Estimates, from a fitted model

Columns: ML-estimated Debye temperature [K]; ML-estimated thermal conductivity [W/(m K)]
Ba0.92Ni4Sb10Sn2 (Im-3): 253, 11
Pb0.2Ge0.8Se0.3Te0.7: 184, 0.67
Na2Cr3As3: 246, 4.3
NdRh2As2: 304, 14
SrCu1.92Co0.08Sb2: 229, 18
BaAg2SnS2Se2: 172, 0.48
Ca2Ge2Bi2OF2: 204, 5.8
LaRhSn4Ge2: 230, 12